Approximate values from a learned model for possibly hypothetical materials (not first-principles results)

ML-DFT-r2SCAN run on BiB15Se16 (Cm) finished: predicted bandgap energy = 1.3 eV
ML-DFT-r2SCAN run on Li2AlBO4 (I-4, no. 82) finished: effective mass of electrons = 0.6 mₑ